Estimates for ideal, clean interfaces

Q: What does ML-estimated r2SCAN+rVV10 give for cubic magnesium germanide (110) with an α-Th(111) overlayer (remark: this method failed a lab check: work of separation)?
A: The interface separation energy is 1.74 J m-2.

Task: estimate the ML-estimated r2SCAN+rVV10 result for orthorhombic SrSi6N8(010) with a tetragonal lanthanum oxytelluride (101) overlayer.
Answer: interface separation energy 0.66 J m-2

Task: estimate the ML-estimated r2SCAN+rVV10 result for matlockite-type barium hydride chloride (001) with an α-W(100) overlayer (remark: this method failed a lab check: work of separation).
Answer: interface separation energy 0.79 J m-2

Q: What does ML-estimated r2SCAN+rVV10 give for orthorhombic cobalt monoboride (001) with a hexagonal titanium(10-11) overlayer?
A: The interface separation energy is 6.17 J m-2.

Q: What does ML-estimated r2SCAN+rVV10 give for Fm-3m Ag(110) on Fm-3m Co2FeAl(100)?
A: The interface separation energy is 2.91 J m-2.

Q: What does ML-estimated r2SCAN+rVV10 give for trigonal magnesium iodide (0001) with an orthorhombic copper diselenide (010) overlayer (remark: this method failed a lab check: work of separation)?
A: The interface separation energy is 0.21 J m-2.

Task: estimate the ML-estimated r2SCAN+rVV10 result for trigonal MgAl2C2(0001) with a hexagonal boron nitride (0001) overlayer.
Answer: interface separation energy 0.32 J m-2

Q: What does ML-estimated r2SCAN+rVV10 give for tetragonal Nb3Si(100) with a tetragonal diiron boride (001) overlayer?
A: The interface separation energy is 4.56 J m-2.

Q: What does ML-estimated r2SCAN+rVV10 give for tetragonal Hf5Te4(100) with a cubic PdCu3(100) overlayer?
A: The interface separation energy is 1.66 J m-2.

Q: What does ML-estimated r2SCAN+rVV10 give for Cmcm TiSi2(010) on Fd-3m MgSc2S4(100) (remark: this method failed a lab check: work of separation)?
A: The interface separation energy is 1.24 J m-2.

Task: estimate the ML-estimated r2SCAN+rVV10 result for P63mc ZnS(0001)A [4H polytype] on P63mc GaN(0001)B.
Answer: interface separation energy 1.14 J m-2

Task: estimate the ML-estimated r2SCAN+rVV10 result for tetragonal Pd4Se(100) with a tetragonal niobium phosphide (103) overlayer.
Answer: interface separation energy 3.31 J m-2

Q: What does ML-estimated r2SCAN+rVV10 give for hexagonal Ti2AlC(0001) with a hexagonal ZrNi3(0001) overlayer?
A: The interface separation energy is 4.52 J m-2.

Task: estimate the ML-estimated r2SCAN+rVV10 result for hexagonal LiPd(0001) with an A15 Nb3Au(111) overlayer.
Answer: interface separation energy 3.74 J m-2

Task: estimate the ML-estimated r2SCAN+rVV10 result for the magnesium(0001)–iridium monosilicide (011) interface (remark: this method has passed no lab check, and failed one on pairs that react).
Answer: work of interfacial separation per unit area 2.31 J m-2

Q: What does ML-estimated r2SCAN+rVV10 give for F-43m TiCoSb(110) on Fddd Ag2SO4(011)?
A: The interface separation energy is 1.88 J m-2.

Q: What does ML-estimated r2SCAN+rVV10 give for I4/mmm Na2HgO2(001) on P63/mmc AgCoO2(0001)?
A: The interface separation energy is 1.01 J m-2.

Q: What does ML-estimated r2SCAN+rVV10 give for Pnma Pt3Ge2(100) on P-6m2 ZrTe(11-20)?
A: The interface separation energy is 2.74 J m-2.

Q: What does ML-estimated r2SCAN+rVV10 give for cubic MgAg(100) with a monoclinic niobium diarsenide (20-1) overlayer?
A: The interface separation energy is 2.21 J m-2.

Task: estimate the ML-estimated r2SCAN+rVV10 result for trigonal lanthanum oxide (01-11) with a Co2Si-type dinickel germanide (100) overlayer (remark: this method failed a lab check: work of separation).
Answer: interface separation energy 1.3 J m-2

Q: What does ML-estimated r2SCAN+rVV10 give for the indium(101)–sodium tantalate (001) interface (remark: this method failed a lab check: a work of adhesion's change between two substrates)?
A: The work of interfacial separation per unit area is 0.55 J m-2.

Q: What does ML-estimated r2SCAN+rVV10 give for I-42d CuAlSe2(101) on P63/mmc AgAlO2(10-10)?
A: The interface separation energy is 1.05 J m-2.

Task: estimate the ML-estimated r2SCAN+rVV10 result for Ca(001) on CaWO4(001) (scheelite structure) (remark: this method failed a lab check: a work of adhesion's change between two substrates).
Answer: work of interfacial separation per unit area 1.27 J m-2

Task: estimate the ML-estimated r2SCAN+rVV10 result for orthorhombic scandium monogermanide (111) with an orthorhombic BaPd(010) overlayer.
Answer: interface separation energy 0.98 J m-2